# A fitted model's guesses for materials that may not exist (not calculations)

4H-SiC(000-1)/scandium phosphide interface / ML-r²SCAN / interface energy 2.09 J/m²
triclinic PtRh4Sr2Ge3 (P-1) / ML-r²SCAN / predicted band gap 0.00 eV
Au3Ca/amorphous alumina gate stack, with 2 interfacial O atoms per nm² / ML-r²SCAN (remark: a learned potential made the glass; this method failed a lab check) / effective work function 4.37 eV
AcCdPO (P4/nmm) / ML-r²SCAN / predicted band gap 1.60 eV
Ti3OBr (R-3) / ML-r²SCAN / formation energy -1.44 eV/atom
tetragonal NiAl3BaF13 (P4/nnc) / ML-GW (G0W0@HSE06) / predicted band gap 9.73 eV
orthorhombic PtPd3Mo2 (Pmm2) / ML-r²SCAN / bulk modulus 255 GPa
Ge2C2Se6 (P21/c), (011) surface / ML-r²SCAN+D4 / surface energy 0.15 J/m2